Mg₃Sb₂ (0001) [P-3m1] covered by HgIn (10-14) [R-3m] was studied in ML-r2SCAN+rVV10 with HSE06 band edges (remark: this method failed a lab check), where its electron barrier equals 0.25 eV.

Within ML-r²SCAN, amorphous HfSiO₄ covered by Ca₃V (remark: a learned potential made the glass) is found to have a unrelaxed work of separation of 2.84 J/m².